Machine-learning estimates, not calculations

monoclinic HfO2, substitutional nickel on the hafnium sublattice beside a cadmium atom occupying a hafnium site by ML-predicted HSE06 -> binding energy associated with Cd_Hf(-2) + Ni_Hf(0) → Cd_Hf–Ni_Hf(-2) 0.46 eV
C, Sb(i) in charge state +3, diamond-cubic by ML-predicted r2SCAN -> kinetic barrier to long-range diffusion 5.69 eV
bixbyite In2O3 in Ia-3, Mo_In-Y_In complex by ML-HSE06 -> stabilization energy of the pair in Mo_In(+2) + Y_In(0) → Mo_In–Y_In(+2) 0.1 eV
α-quartz SiO2, nearest-neighbor pair of a Na atom at an interstitial site and a Cu atom at an interstitial site by estimated HSE06 -> neutral complex dissociation energy 3.96 eV
bulk hexagonal BN, Hf on B's site next to a vacancy of N by surrogate HSE06 -> stabilization energy of the pair in Hf_B(+1) + v_N(0) → Hf_B–v_N(+1) 3.33 eV
monoclinic ZrO2 in P21/c, Ca at a Zr site next to a Zn_Zr substitution by ML-estimated HSE06 -> binding energy (positive if they attract) (Ca_Zr(0) + Zn_Zr(0) → Ca_Zr–Zn_Zr(0)) 1.14 eV
HfZrO4 in Pc, K on the Zr sublattice adjacent to Ti substituting for Hf, an ordered alloy by estimated HSE06 (remark: shallow levels aren't counted) -> CBM-referenced depth of ε(-1/-3) 3.71 eV
anatase TiO2, F_int^-1 by estimated HSE06 -> diffusion barrier 0.53 eV
Si3N4 in P63/m, Al atom at an interstitial site in the -1 charge state, β-phase by estimated r2SCAN -> migration energy 0.54 eV
wurtzite GaN, Cu on Ga's site next to interstitial C by ML-predicted HSE06 -> binding energy in the neutral charge state 3.92 eV
diamond cubic Si, substitutional P on the Si site directly beside the H_i defect by ML-estimated HSE06 (remark: shallow levels aren't counted) -> thermodynamic +2/0 level above the valence band 0.08 eV
GaP in F-43m, migration of interstitial Mo, zinc-blende, charge +2 by ML-estimated HSE06 -> kinetic barrier to long-range diffusion 1.43 eV
corundum (Al2O3), Sc on Al's site next to Si on Al's site by surrogate HSE06 (remark: shallow levels aren't counted) -> E(-1/-3) − E_VBM 7.75 eV
InGaAs2, Be(i) [0], ordered zinc-blende by ML-r2SCAN -> hopping barrier for long-range diffusion 0.82 eV
GeO2 in P3121, substitutional Br on the O sublattice diffusing with a O vacancy in the -1 charge state, α-quartz by surrogate r2SCAN -> long-range migration barrier 3.71 eV
rhombohedral perovskite LaAlO3, nearest-neighbor pair of a K interstitial and Mo in place of one La atom by estimated HSE06 -> reaction energy gain for Mo_La(+2) + K_i(+1) → Mo_La–K_i(+3) 0.07 eV
HfSiO4 in I41/amd, Cl_i interstitial next to a sodium atom at an interstitial site by ML-HSE06 (remark: shallow levels aren't counted) -> transition level above valence band (0/-2) 6.4 eV
β-Ga2O3, carbon atom at an interstitial site beside beryllium at a gallium site by ML-estimated HSE06 -> equilibrium binding energy at mid-gap 2.04 eV
A-type La2O3, Ni at an interstitial site paired with the Mg_La substitutional defect at nearest-neighbour distance by ML-HSE06 (remark: shallow levels aren't counted) -> transition level above valence band (0/-1) 3.13 eV
2H-WSe2, In at a W site next to an O atom at an interstitial site by estimated HSE06 -> neutral complex dissociation energy 0.29 eV
cubic AlAs, Ga_Al-Na_Al complex by ML-estimated HSE06 -> energy gain upon Ga_Al(0) + Na_Al(-1) → Ga_Al–Na_Al(-1) 0.09 eV
BeO in P63mc, N migration by the interstitial mechanism, wurtzite, charge +1 by ML-predicted HSE06 -> migration barrier 2.5 eV
tetragonal SrTiO3 in I4/mcm, P on Sr's site next to a vacancy of Sr by ML-predicted HSE06 (remark: shallow levels aren't counted) -> ε(+3/+1) − E_V 0.53 eV
rutile SnO2, F on O's site next to Mo on Sn's site by surrogate HSE06 -> binding energy with pair and constituents neutral 0.15 eV